Calculated results with some random noise added

[approximate HSE06] h-BN in P63/mmc, substitutional boron on the nitrogen sublattice paired with magnesium replacing a boron atom: +1/0 ionization level above the VBM = 2.39 eV
[approximate HSE06] rutile (TiO2), substitutional Nb on the Ti sublattice paired with a vacancy on the O site (remark: sensitive to the host's soft mode; Nb_Ti–v_O(+3) may not be converged): complex binding energy with E_F at mid-gap = -0.3 eV
[approximate HSE06] HfZrO4 in Pc, nearest-neighbor pair of substitutional La on the Zr sublattice and La on the Hf site, an ordered alloy (remark: the host may rearrange around La_Hf–La_Zr(+1); the host may rearrange around La_Hf(+1)): stabilization energy of the pair in La_Hf(+1) + La_Zr(0) → La_Hf–La_Zr(+1) = 1.1 eV
[approximate HSE06] wurtzite GaN, germanium in place of one gallium atom beside arsenic replacing a nitrogen atom: defect-pair binding energy for As_N(0) + Ge_Ga(+1) → As_N–Ge_Ga(+1) = 0.27 eV
[approximate HSE06] 2H-WSe2 in P63/mmc, nearest-neighbor pair of a V_W vacancy and a Nb atom occupying a W site (remark: at or just beyond a band edge in HSE06): +1/0 level relative to the VBM = -0.57 eV
[approximate HSE06] zinc-blende AlAs, interstitial In atoms carrying total charge +1: energy barrier for diffusion (excluding formation) (in all three dimensions) = 0.81 eV
[approximate HSE06] α-quartz SiO2, P_Si-V_Si complex (remark: P_Si–v_Si(-1) has rearranged away from the named sites; the host may rearrange around P_Si–v_Si(-1); the host may rearrange around v_Si(-2)): pair binding energy at total charge -1 = 3.45 eV
[approximate r2SCAN] In2O3 in Ia-3, interstitial Pd atom carrying total charge +2, bixbyite, unpaired electrons: 2 (remark: The lowest form's or the saddle's largest moves, in the smaller cell and then in HSE06, add up to over 0.8 Å, so HSE06's value is less sure; If the spin changes on the way, to 0 unpaired electrons, the barrier in r2SCAN could be as low as 1.35 eV; If the spin changes on the way, to 0 unpaired electrons, the barrier in HSE06 could be as low as 1.25 eV): kinetic barrier to long-range diffusion (in all three dimensions) = 1.86 eV
[approximate HSE06] α-Al2O3, hafnium replacing an aluminum atom paired with nitrogen on the oxygen site: energy lowering upon pairing, Hf_Al(-1) + N_O(-1) → Hf_Al–N_O(-2) = -0.38 eV
[approximate r2SCAN] diamond, Mn_int^0, unpaired electrons: 1 (remark: If the spin changes on the way, to 3 unpaired electrons, the barrier in r2SCAN could be as low as 1.38 eV; If the spin changes on the way, to 3 unpaired electrons, the barrier in HSE06 could be as low as 0.82 eV): long-range migration barrier (in all three dimensions) = 1.41 eV
[approximate HSE06] wurtzite AlN in P63mc, B_Al-V_Al complex (remark: B_Al–v_Al can rearrange into a lower defect; v_Al can rearrange into a lower defect): energy gain upon B_Al(0) + v_Al(-2) → B_Al–v_Al(-2) = 0.62 eV
[approximate HSE06] β-Ga2O3, complex of a H_i interstitial and an extra, interstitial O atom: location of ε(+2/+1) above the valence band edge = 0.55 eV
[approximate HSE06] monoclinic HfO2, complex of Al substituting for Hf and a Ba atom occupying a Hf site (remark: the host may rearrange around Al_Hf–Ba_Hf(0); the host may rearrange around Al_Hf–Ba_Hf(-1)): 0/-1 level relative to the VBM = 1.75 eV
[approximate HSE06] zinc-blende ZnSe, Li_Zn-Li_Zn pair: ε(0/-2) referenced to the valence band edge = 0.81 eV
[approximate HSE06] Si in Fd-3m, interstitial Li diffusion, diamond-cubic, charge +1: hopping barrier for long-range diffusion (in all three dimensions) = 0.99 eV
[approximate HSE06] monoclinic ZrO2, first-neighbour pair formed by Ge occupying one Zr site and C at a site normally held by O (remark: some electrons of C_O–Ge_Zr(-4) may be the host's own): energy of the -2/-4 transition below the conduction band bottom = 0.07 eV
[approximate HSE06] hexagonal La2O3 in P-3m1, interstitial O atom paired with one O atom in an interstitial position at nearest-neighbour distance: -2/-4 ionization level above the VBM = 2.13 eV
[approximate HSE06] zinc-blende BAs, C on As's site next to interstitial H: transition level for 0/-1 relative to the VBM = 1.82 eV
[approximate HSE06] crystalline InGaZnO4, with Ga and Zn ordered in rows, vacant Ga site next to the Li-on-Zn substitution (remark: Li_Zn–v_Ga(-4) can rearrange into a lower defect; Li_Zn–v_Ga(-4) may not be converged; Li_Zn–v_Ga can rearrange into a lower defect; v_Ga can rearrange into a lower defect): pair binding energy (Li_Zn(-1) + v_Ga(-3) → Li_Zn–v_Ga(-4)) = -0.93 eV
[approximate r2SCAN] SiC in P63mc, diffusing Cr interstitials with charge +1, 4H, unpaired electrons: 1 (remark: If the spin changes on the way, to 3 unpaired electrons, the barrier in r2SCAN could be as low as 3.01 eV; If the spin changes on the way, to 3 unpaired electrons, the barrier in HSE06 could be as low as 3.01 eV; If the spin changes on the way, to 5 unpaired electrons, the barrier in r2SCAN in the smaller cell could be as low as 3.12 eV): migration barrier (within the (0 0 1) plane) = 3.4 eV
[approximate HSE06] wurtzite ZnO in P63mc, Cu on Zn's site next to N on O's site: binding energy of the pair in charge state -1 = 0.5 eV
[approximate r2SCAN] zinc-blende ZnS, diffusing Cu interstitials [+1]: migration barrier (in all three dimensions) = 0.15 eV
[approximate HSE06] HfSiO4 in I41/amd, aluminum in place of one silicon atom paired with lanthanum replacing a hafnium atom (remark: Al_Si–La_Hf can rearrange into a lower defect): energy released by the reaction Al_Si(-1) + La_Hf(-1) → Al_Si–La_Hf(-2) = -0.23 eV
[approximate HSE06] SiGe, ordered as zinc blende (the real alloy is random), first-neighbour pair formed by B occupying one Ge site and the P_Ge substitutional defect: binding energy at E_F = mid-gap = 0.38 eV